Estimates, from a fitted model

Columns: ML-estimated E_g [eV]; ML-estimated Young's modulus [GPa]; ML-estimated melting temperature [K]; ML-estimated energy of formation [eV/atom]; ML-estimated bulk modulus [GPa]
Ba$_{2}$HoNbO$_{6}$ (barium holmium niobate): 3.80, 211, 2700, -3.43, 150
Na3Zn(AlO2)5: 5.08, 102, 1600, -2.95, 80
triclinic MoPb$_{2}$O$_{6}$ (P-1, #2): 2.37, 85, 1200, -1.54, 72
Ga0.95Mn0.05N: 2.94, 260, 2200, -0.70, 200
GeSb (germanium antimonide): 0.63, 59, 720, -0.02, 41
CaMg2P2: 2.15, 105, 1800, -1.12, 58
ZrAgCsS$_{3}$: 1.80, 51, 1300, -1.39, 36
BaSn(BO3)2: 4.70, 110, 1700, -2.68, 90
Be$_{0.98}$Zn$_{0.02}$Se: 4.00, 126, 2100, -0.93, 90
Ga$_{0.97}$Sb$_{1.03}$Se$_{0.3}$: 0.71, 71, 910, -0.30, 49
SrLi4B2O5.95Te0.05: 6.07, 89, 1400, -2.68, 62
Zn0.94Cd0.06O: 3.05, 112, 2000, -1.77, 140
SrH4O3: 6.30, 53, 800, -1.67, 38
Pb0.71Sn0.29Se: 0.08, 68, 1200, -0.48, 51
In$_{0.78}$Ni$_{0.22}$TaTe$_{4}$: 0.36, 42.3, 1200, -0.35, 33
Zn$_{0.55}$Hg$_{0.45}$Te: 0.74, 49.9, 1100, -0.38, 45
InAs$_{0.97}$Bi$_{0.03}$: 0.33, 69, 1100, -0.27, 59
CuBe2AlS4: 3.66, 125, 1800, -1.11, 100
Sr3Sb2: 1.20, 46.8, 1700, -1.14, 35
FeI$_{3}$ (iron(III) iodide): 2.65, 20.1, 620, -0.30, 13
C0.15Si0.85O2: 8.14, 87, 1200, -2.87, 48
Cs$_{2}$SrS$_{2}$O$_{8}$: 7.39, 39.1, 1100, -2.29, 33
tetragonal Ag$_{2}$MnGeTe$_{4}$ (I-4, #82): 0.75, 36.0, 880, -0.21, 40
Ca$_{2}$La$_{2}$BrO$_{9}$: 3.28, 123, 1600, -2.53, 100